Surrogate-model predictions for materials that may not exist

compound & symmetry & functional & result \\
\hline
barium aluminum oxide (Ba3Al2O6) & I4/mmm & ML-PBE0 & electronic permittivity 3.55 \\
K2NiSi3O8 & P4332 & ML-r2SCAN+U and HSE06 & electronic permittivity 2.51 \\
cesium tantalum sulfide (CsTaS3) & Cmc21 & ML-r²SCAN & electronic permittivity 5.97 \\
K(NH3)2NH2 & C2221 & ML-HSE & electronic permittivity 2.40 \\
lithium hafnium fluoride (Li2HfF6) & P1 & ML-r²SCAN & electronic permittivity 2.22 \\
Ca2GaO2(BO3) & P3m1 & ML-r²SCAN & electronic permittivity 3.16 \\
tantalum niobium rhenium telluride (TaNb3Re4Te16) & Fdd2 & ML-HSE & electronic permittivity 14.4 \\
zinc indium oxide (Zn2In2O5) & R3m & ML-r²SCAN & electronic permittivity 4.43 \\
Ba2Nb2Al4TeO15 & C2/c & ML-r²SCAN & electronic permittivity by r2SCAN 3.61 \\
K2Zr3N4Te & P4/nmm & ML-r²SCAN & electronic permittivity 6.51 \\
Ca5Ge2N6 & C2/c & ML-HSE & electronic permittivity 4.82 \\
praseodymium gadolinium oxide (PrGdO3) & Pcca & ML-HSE & electronic permittivity 3.82 \\
Cs3Si(NO3)F6 & P63/mmc & ML-r²SCAN & electronic permittivity 2.16 \\
magnesium beryllium fluoride (MgBe2F6) & C2/c & ML-r2SCAN and HSE06 & electronic permittivity 1.86 \\
Y2Zn4ThO4Se5 & P-4m2 & ML-r²SCAN & electronic permittivity by r2SCAN 6.03 \\
LiSr2AsSe & P63/mmc & ML-r²SCAN & electronic permittivity by r2SCAN 6.05 \\